Estimates for ideal, clean interfaces

I4/mcm Co2B(101) on Fm-3m Li2Te(111) was studied in ML-r2SCAN+rVV10 (remark: this method failed a lab check: work of separation), where its separation work equals 1.18 J/m^2.
Fm-3m ytterbium(100) covered by Fm-3m dysprosium dihydride (111) was studied in ML-r2SCAN+rVV10, where its separation work equals 1.34 J/m^2.